Estimates, from a fitted model

Columns: ML-estimated volume per atom [Å³/atom]; ML-estimated T_m [K]; ML-estimated formation energy [eV/atom]
Ca2Zn3H16N3F17 is 9.33 620 -1.93
YbMn2 is 18.07 1300 -0.10
Al2Ru0.85C0.15 is 14.02 1800 -0.52
TiGe3O8 is 9.94 1500 -2.26
Fe3Pb2S2 is 18.33 1000 -0.29
NdNiSH3O7 (space group Pnma) is 10.25 1100 -1.89
Rb2La3TaO8 is 17.34 2000 -3.25
CsKCr2O7 is 18.02 740 -1.95